Values estimated by a neural network for materials that may not exist (not first-principles results):

Within ML-r²SCAN with HSE06's shift, a-Ga0.13As0.34Sb0.13Se0.4 (remark: a learned potential made the glass; this method failed a lab check) is found to have a predicted Tauc gap of 1.07 eV.

Within ML-r2SCAN, Bi2Hf2O5Se2 (space group I4/mmm) is found to have an εs of 51.4.

Within ML-r2SCAN, cubic Ta6NiAu (space group No. 200) is found to have a ħω_p of 3.21 eV.

a-Y0.64Al0.31Si0.05O1.525 was studied in ML-r2SCAN (remark: a learned potential made the glass), where its predicted Eg including tail states equals 4.19 eV.

a ZrNi2Ga contact to CdZnTe2(001) was studied in ML-r2SCAN, where its areal energy density of the interface equals 0.32 J/m2.

The (111) face of cubic ZnHfF6 (space group No. 225) (from the bulk band edges) was studied in ML-r2SCAN, where its ionization energy equals 10.31 eV.

N vacancy in Mg2ScSbN4 (space group C2/m) was studied in ML-DD-RSH-CAM (remark: further charges may be stable), where its (+1/0) level relative to the valence band maximum equals 2.98 eV.

cubic HfTaRe (space group No. 224) was studied in ML-r2SCAN, where its ΔEf equals -0.27 eV per atom.

Within ML-r2SCAN, a-Hf0.5Si0.2Zr0.18Al0.12O1.94 (remark: a learned potential made the glass) is found to have a zero-frequency dielectric constant of 14.6.

orthorhombic AcSc3B6O15 (space group No. 69) was studied in ML-r2SCAN, where its predicted energy band gap equals 4.70 eV.

Sr0.5Pb0.5Sn0.75Ti0.25O3/SrSnO3 on LaScO3(001) was studied in an ML model of a dielectric-dependent hybrid + SOC (remark: this method failed a lab check), where its VBO (Sr0.5Pb0.5Sn0.75Ti0.25O3 − SrSnO3) equals 1.23 eV.

monoclinic Y3Ta6S7 (space group No. 6) was studied in ML-r²SCAN+D4, where its ΔEf equals -1.39 eV per atom.

Within ML-r²SCAN with HSE06 band edges, an ErBi contact to Si(111) (remark: this method failed a lab check; 4f levels left out) is found to have an Ec − EF at the interface of 0.39 eV.

Within ML-r2SCAN, the (100) face of cubic Pr9Hf3Ti8P3N7 (space group No. 221) is found to have an E_surf of 1.15 J/m2.

Within ML-r²SCAN+U, cubic CuMnIn4O8 (space group No. 216) is found to have a ΔEf of -1.75 eV per atom.

Within an ML model of a learned potential, a-Te0.67S0.33 is found to have a mass density ρm of 5.01 g/cm^3.